All values below are estimates from a machine-learned model of what the named method would give, not calculations or measurements. Some random noise has been added.

If ML-estimated r2SCAN is used for ZrSi2 (C49) on Ge(110) with B on a host lattice site at the interface (remark: an idealized interface), the resulting dopant segregation energy (best interface site relative to the semiconductor interior, negative if the interface is preferred) is about -0.1 eV.
The ML-estimated HSE06 data give the pairing energy (isolated neutral defects minus neutral pair, positive if bound) for Se substituting for O next to interstitial Fe in bixbyite Y2O3 as about 0.3 eV.
In this work, the incremental binding energy (separate cluster and interstitial minus the combined complex, all neutral) for H at an interstitial site attached to the dopant-decorated vacancy Bi2V in Si (Fd-3m) at the ML-estimated HSE06 level is about 2.4 eV.
According to ML-estimated HSE06, the binding energy (neutral pair relative to its separate neutral parts, positive if bound) for the 1NN complex of a substitutional Pd atom with Ba on the Si sublattice in silicon equals 2.3 eV.
The ML-estimated r2SCAN functional places the segregation energy (dopant energy at the best interface site minus that inside the semiconductor) for the Lu (hcp)/SiGe(001) interface with an extra Nb atom between lattice sites (remark: an idealized interface) at -1.1 eV.
According to ML-estimated r2SCAN, the work of separation for Cu(001) on N-ended tungsten carbide-type TaN(0001) with 2.9e14 atoms/cm² of F trapped beneath the film (remark: not checked against measurements) equals 1.67 J/m².
In the case of Sc substituting for Ge paired with Ag occupying one Si site at nearest-neighbour distance in SiGe, ordered as zinc blende (the real alloy is random), the neutral-pair binding energy from ML-estimated HSE06 is 1.5 eV.
Applied to the Re_Si substitutional defect immediately neighbouring one Mn atom in an interstitial position in SiGe, ML-estimated HSE06 gives the binding energy (separated minus paired, all defects neutral) as 2.14 eV.
Evaluating the interface segregation energy for one Zn atom in place of a host Si atom at the boundary between Si(001) and a film of amorphous SiO2 (remark: an idealized interface; a learned potential made the glass) with ML-estimated r2SCAN gives -0.4 eV.
For the first-neighbour pair formed by substitutional Si on the S site and interstitial C in bulk 2H-WS2, the binding energy (cost of moving the two defects far apart, all species neutral) expected from ML-estimated HSE06 is 1.1 eV.
